Machine-learning estimates for real and hypothetical materials:

BaPt2AsBi in R-3m / ML-DFT-r2SCAN / ρ × λ (best axis) 12.8 ×10⁻¹⁶ Ω m²
SmCoAl in Amm2 / ML-DFT-r2SCAN / ρ × λ (best axis) 26.3 ×10⁻¹⁶ Ω m²